Estimates, from a fitted model

compound | ML-estimated static dielectric constant ε_s
Sr3Zn2O5 | 12.5
CdHf(GeO3)3 | 9.2
Li0.92Sc0.9Zr0.08O2 | 18.6
Li3.12V0.25P0.75O4 | 7.0
EuFe2OsO6 | 22.4
SmGaTe3 | 17.7
SrHf0.27Ti0.73O3 | 155
LiBrO3 | 6.6
AgH | 16.7
MgSbO3 | 13.1
Na1.39K0.61MoO4 | 6.3
Ba8Cu3Se2O17 | 11.9
Ba0.32Ni2.68O4 | 11.6
K3Co2O4 (Fddd) | 8.9
La2NiSnO6 | 19.9
Ba3EuGaZn2As5 | 18.8